Formula  Space group  Theory  D(E$_{F}$) [per eV per atom]
Mg5Sn3  P63/mcm  ML-r2SCAN meta-GGA  0.316
Sr$_{3}$AuY  I4mm  ML-r2SCAN meta-GGA  0.86
Pd$_{6}$Ag$_{10}$Ga$_{6}$In$_{3}$Mn  P4/mmm  ML-r2SCAN meta-GGA  0.302
AlRh$_{2}$Sc  I4/mmm  ML-r2SCAN meta-GGA  0.147